Values estimated by a neural network for materials that may not exist (not calculations).

Calculations on the (010) surface of AgHgGaSe3 in Cm (from the bulk band edges) with ML-r2SCAN+rVV10 yield a CBM depth below vacuum of 5.33 eV.
With ML-HSE06 hybrid DFT, we obtain for Cs4TlZn2CrF12 in R-3 a predicted smallest valence-to-conduction band separation at the same k-point of 5.48 eV.